Estimated by a model fitted to DFT

With ML-r2SCAN+rVV10, we obtain for Zr₂Si (101) (I4/mcm)/Ir₂Si (001) (Pnma) an interface separation energy of 4.96 J/m^2.

Calculations on ZrSe₃ (001) (P2₁/m)/BiO₂ (100) (C2/c) with ML-r2SCAN+rVV10 yield an interface separation energy of 0.24 J/m^2.

Calculations on Cmcm HfTe5(010) on P-6m2 NbN(10-11) with ML-r2SCAN+rVV10 yield an interface separation energy of 1.69 J/m^2.

Calculations on I4/mcm TlSe(100) on P63/mmc SrIn2P2(0001) with ML-r2SCAN+rVV10 yield an interface separation energy of 1.24 J/m^2.

Calculations on Nb₃Au (111) (Pm-3n)/PtSe₂ (0001) (P-3m1) with ML-r2SCAN+rVV10 yield an interface separation energy of 2.59 J/m^2.

With ML-r2SCAN+rVV10, we obtain for R-3c NaNO3(10-14) on P21/c Ba2TiO4(10-1) an interface separation energy of 0.73 J/m^2.

Calculations on LaZn₅ (0001) (P6/mmm)/SrSn₂As₂ (0001) (R-3m) with ML-r2SCAN+rVV10 yield an interface separation energy of 1.05 J/m^2.

Calculations on Pnma IrSi(101) on Cmmm Nb5B6(010) with ML-r2SCAN+rVV10 yield an interface separation energy of 4.38 J/m^2.